Properties predicted by machine learning for possibly hypothetical materials (not simulated directly):

With ML-r²SCAN, we obtain for Bi₃ScTi₃Se₁₂ in Pc, #7 an effective mass of a hole (m*h) of 0.9 m_0. Calculations on β-Al₁.₅Ga₀.₅O₃/β-Al₁.₂₅In₀.₂₅Ga₀.₅O₃, pseudomorphic on β-AlIn₀.₅Ga₀.₅O₃(001) with an ML model of a dielectric-dependent hybrid + SOC (remark: this method failed a lab check) yield a conduction band offset ΔEc (positive if lower in β-Al₁.₅Ga₀.₅O₃) of -0.6 eV. Calculations on Cs3Sb2(BrO3)3F6 in C2/c with ML-r²SCAN yield an electron band mass of 4 m_0. Calculations on Cs₆CeY₄NpS₁₂ in C2/m, #12 with ML-r²SCAN yield an effective mass of a hole (m*h) of 39 m_0. Calculations on interstitial O in Ga3AlO6 in R-3 with ML-HSE06 (remark: further charges may be stable) yield an E(+1/0) - E_VBM of 1.4 eV. Calculations on Mg3AlIn2P5 in Pbcn with ML-r²SCAN and r²SCAN+rVV10 yield an ion-clamped dielectric constant of 9. With ML-r²SCAN+rVV10, we obtain for a (110)-oriented surface of CuGa₂O₄ in P4₁22, #91 an IP of 5.9 eV. Calculations on SrAuS2 in Pc with ML-r²SCAN+rVV10 yield an electron band mass of 0.6 m_0. With ML-r²SCAN0, we obtain for Y₁₁CrCl₃₆ in C2, #5 an estimated band gap of 5.4 eV. Calculations on Pb(111)/rock salt-type MgO(001) with ML-r²SCAN+rVV10 with HSE06 band edges yield an n-type barrier height of 3.7 eV. With ML-r²SCAN, we obtain for a-Zr₀.₆₇Sr₀.₂₂Zn₀.₁₁ (remark: a learned potential made the glass) a formation energy per atom of 0.2 eV per atom. With ML-r²SCAN+rVV10, we obtain for melt-quenched amorphous Nb₀.₃₈Ta₀.₃₄W₀.₂₈O₂.₆₄ (remark: a learned potential made the glass) a mass density ρm of 5.4 g cm⁻³. With ML-r²SCAN+rVV10, we obtain for a (001)-oriented surface of ScMg₂ in Cmcm, #63 an E_vac − EF of 3.8 eV. Calculations on the (113) surface of HfPd5P in P4/mmm with ML-r²SCAN yield an E_vac − EF of 4.8 eV. Calculations on β-In0.25Ga1.75O3/β-Al0.5In0.5GaO3 on β-AlIn0.5Ga0.5O3(001) with an ML model of a dielectric-dependent hybrid + SOC (remark: this method failed a lab check) yield a conduction band offset ΔEc (positive if lower in β-In₀.₂₅Ga₁.₇₅O₃) of 0.1 eV. With ML-r²SCAN+U, we obtain for Sm₂TmLu₉Al₆O₂₇ in P2₁/c, #14 an effective mass of a hole (m*h) of 5 m_0. With ML-HSE06, we obtain for melt-quenched amorphous La₀.₄₇Si₀.₃₈Al₀.₁₅O₁.₆₉ (remark: a learned potential made the glass) an estimated gap with tail states of 5.6 eV. Calculations on Sr₂ZnAsP in Pmmn, #59 with ML-r²SCAN+rVV10 yield an electron band mass of 0.4 m_0. Calculations on RbK₂UCl₆ in R3, #146 with ML-r²SCAN+U+rVV10 yield an estimated band gap of 2.6 eV. With ML-r²SCAN+U, we obtain for BaFe₂O₄ in Pmmn, #59 a mean linear CTE at 300 K of 10 ppm/°C. Calculations on the (011) surface of CoAuGa2 in P21/m with ML-RPBE yield an E_ads(H) from RPBE of -0.1 eV. Calculations on a (022̄1)-oriented surface of AlB₃O₆ in R3, #146 with ML-r²SCAN yield a surface energy σ of 0.8 J/m². Calculations on monolayer antimonene on Pt3Sn(111) with ML-r²SCAN+rVV10 with HSE06 band edges (remark: this method failed a lab check) yield an n-type barrier height of 0.8 eV. With ML-r²SCAN, we obtain for Rh₇AsP₃ in I4/mmm, #139 an estimated band gap of 0.0 eV.